Machine-learning estimates, not calculations

surrogate HSE06 gives Na on the Si sublattice as a nearest neighbour of a single Ga atom replacing Si in 4H-SiC [P63mc] a neutral binding energy of 0.6 eV.
ML-HSE06 predicts that the Mo_Y-O_i complex in bixbyite Y2O3 has an energy gain upon Mo_Y(+3) + O_i(0) → Mo_Y–O_i(+3) of 0.22 eV.
ML-HSE06 gives a complex of boron on the gallium site and interstitial oxygen in beta-Ga2O3 a binding energy for E_F pinned at the conduction band's bottom of 0.63 eV.
ML-HSE06 gives a nearest-neighbor pair of W on the Al site and Ag substituting for La in rhombohedral LaAlO3 (remark: shallow levels aren't counted) an energy of the +3/+2 transition above the valence band top of 0.28 eV.